formula  symmetry  system  method  remark  result
monoclinic Gd4Al3Cd2Sb3Se17  C2/m, no. 12  -  ML-TASK  -  predicted band-gap energy 2.04 eV
CaO2(001)/InP(100)  -  -  ML-r2SCAN+rVV10  this method failed a lab check  interfacial work of separation 1.28 J m-2
orthorhombic Cs-Au-Sn compound Cs3AuSn4  Pmmn, no. 59  at 300 K  ML-r²SCAN  -  lattice thermal conductivity without isotope scattering 0.40 W/m-K
rhombohedral palladium rhodium fluoride (PdRhF6)  R-3, no. 148  -  ML-r²SCAN  without LO-TO splitting  highest-frequency Γ mode without LO–TO splitting 535 cm^-1